Estimated by a model fitted to DFT

We ran ML-HSE06 on Cr on Si's site next to interstitial Ni in diamond cubic Si (Fd-3m) (remark: shallow levels aren't counted) and found that its (+2/+1) level relative to the valence band maximum is 0.13 eV.